Estimated by a model fitted to DFT

1. GaSb(110)/RbNdSe<sub>2</sub>(10-14): ML-predicted r²SCAN+rVV10 interfacial work of separation 0.39 J m-2